Machine-learning estimates, not calculations

At the ML-predicted HSE06 level, an Y–W defect pair (YZr–WZr) in monoclinic zirconia shows a pair binding energy for Fermi level in the middle of the gap (isolated defects minus complex) of 0.58 eV.

According to estimated HSE06, Li on Si's site next to interstitial H in 4H-SiC (P63mc) has a pair binding energy for Fermi level at the valence band maximum (isolated defects minus complex) of 1.76 eV.

According to ML-HSE06, a Cu–F defect pair (Cu$_\text{i}$–F$_\text{O}$) in monoclinic hafnium oxide has a pair binding energy for F$_\text{O}^{-1}$ + Cu$_\text{i}^{-1}$ -> (F$_\text{O}$–Cu$_\text{i}$)$^{-2}$ (isolated defects minus complex) of 1.06 eV.

At the surrogate HSE06 level, a vacancy–P defect pair (VO–PTi) in anatase titanium dioxide (I4$_1$/amd, #141) shows a pair binding energy for P$_\text{Ti}^{+1}$ + V$_\text{O}^{+2}$ -> (P$_\text{Ti}$–V$_\text{O}$)$^{+3}$ (isolated defects minus complex) of 0.21 eV.

According to surrogate HSE06, Ag on Ga's site next to Sr on Ga's site in beta-Ga2O3 (C2/m) has a pair binding energy for Ag$_\text{Ga}^{0}$ + Sr$_\text{Ga}^{-1}$ -> (Ag$_\text{Ga}$–Sr$_\text{Ga}$)$^{-1}$ (isolated defects minus complex) of 0.41 eV.

According to ML-estimated HSE06, Al on In's site next to O on As's site in CuAu-I ordered InGaAs2 (P-4m2) (an ordered alloy) has a pair binding energy for Al$_\text{In}^{0}$ + O$_\text{As}^{+1}$ -> (Al$_\text{In}$–O$_\text{As}$)$^{+1}$ (isolated defects minus complex) of 0.16 eV.

According to ML-predicted HSE06, a vacancy–Y defect pair (VO–YMg) in periclase (magnesium oxide) has a pair binding energy for Y$_\text{Mg}^{0}$ + V$_\text{O}^{0}$ + e⁻ -> (Y$_\text{Mg}$–V$_\text{O}$)$^{-1}$ (isolated defects minus complex) of 0.95 eV.

At the ML-HSE06 level, C on Ga's site next to Ti on Ga's site in zinc-blende GaAs (F-43m) shows a pair binding energy for C$_\text{Ga}^{+1}$ + Ti$_\text{Ga}^{0}$ -> (C$_\text{Ga}$–Ti$_\text{Ga}$)$^{+1}$ (isolated defects minus complex) of 0.14 eV.

At the estimated HSE06 level, a F–Nb defect pair (F$_\text{i}$–Nb$_\text{In}$) in IGZO (InGaZnO$_4$) (P2/m, #10) (chemically ordered alloy) shows a pair binding energy for Nb$_\text{In}^{+2}$ + F$_\text{i}^{-1}$ -> (Nb$_\text{In}$–F$_\text{i}$)$^{+1}$ (isolated defects minus complex) of 0.86 eV.